Formula, Symmetry, Theory, Remark, Result
amorphous S59Sc41 oxynitride with 40% N, -, an ML model of a learned potential, -, density 3.6 g/cm³
tetragonal Ti8ThN9 (1 1 0) surface, I4/mmm, ML-RPBE, -, oxygen adsorption energy calculated with the RPBE functional -1.2 eV
K2Sr3Mn3Cr3F26, R3, ML-r2SCAN+U, -, average electron effective mass 22 mₑ
crystalline Pt3TiN4 on amorphous Al2O3 with 7 O/nm² between them, -, ML-r2SCAN, a learned potential made the glass; this method failed a lab check, effective workfunction Φ_eff 6.0 eV